Rough figures, taken from calculations and perturbed at random

Within approximate HSE06, La on Hf's site next to N on O's site in monoclinic HfO2 [P21/c] (remark: La_Hf–N_O(+5) may not be converged; La_Hf–N_O(+4) may not be converged; the host may rearrange around La_Hf–N_O(+4)) is found to have a transition level above valence band (+5/+4) of 0.96 eV.
Within approximate HSE06, the (N(O)–Zn(Al)) defect complex in α-aluminum(III) oxide [R-3c, rhombohedral] is found to have a transition level above valence band (0/-1) of 2.38 eV.
The (V(C)–V(Si)) defect complex in 4H-carborundum [P63mc, hexagonal] was studied in approximate HSE06, where its transition level above valence band (+1/0) equals 1.01 eV.
The (Al(Si)–N(O)) defect complex in low quartz (silicon(IV) oxide) was studied in approximate HSE06 (remark: the host may rearrange around Al_Si–N_O(+2)), where its transition level above valence band (+2/+1) equals 0.32 eV.
Within approximate HSE06, the (In(Ga)–H(i)) defect complex in hexagonal gallium mononitride is found to have a transition level above valence band (+1/-1) of 2.88 eV.
The (Zr(Al)–V(N)) defect complex in wurtzite aluminium nitride [P63mc, hexagonal] was studied in approximate HSE06, where its transition level above valence band (+1/0) equals 3.31 eV.
Within approximate HSE06, the (As(Ga)–Zn(Ga)) defect complex in zinc-blende gallium monoarsenide [F-43m, cubic] is found to have a transition level above valence band (0/-1) of 1.04 eV.
Within approximate HSE06, Al on Zr's site in monoclinic ZrO2 [P21/c] is found to have a transition level above valence band (0/-1) of 1.2 eV.
The (N(O)–H(i)) defect complex in cubic yttrium sesquioxide was studied in approximate HSE06, where its transition level above valence band (+4/+3) equals 1.21 eV.
Si on N's site in β-Si3N4 [P63/m] was studied in approximate HSE06, where its transition level above valence band (+1/-1) equals 2.98 eV.
The (Cl(S)–Ta(Mo)) defect complex in molybdenite (moly disulfide) [P63/mmc, hexagonal] was studied in approximate HSE06, where its transition level above valence band (0/-1) equals 1.52 eV.
The (Si(La)–O(i)) defect complex in hexagonal lanthanum sesquioxide [P-3m1, trigonal] was studied in approximate HSE06 (remark: the host may rearrange around Si_La–O_i(-3)), where its transition level above valence band (-1/-3) equals 4.93 eV.
The (F(O)–N(O)) defect complex in rock-salt magnesium monoxide was studied in approximate HSE06, where its transition level above valence band (+1/0) equals 2.26 eV.